ML-r2SCAN predicts that C3H6N4O3 (Fdd2) has a Debye temperature from the mean phonon frequency of 2116 K.
ML-r2SCAN predicts that Mg14ScVO16 (Pmmm) has a ΘCW of -213 K.
ML-r2SCAN predicts that ordered Hf0.625Ti0.375 (P6_3/mcm) has a real part of the dielectric function at 633 nm of 0.3.
ML-r2SCAN predicts that Hg2V2O7 (Pnma) has a bulk modulus B of 67 GPa.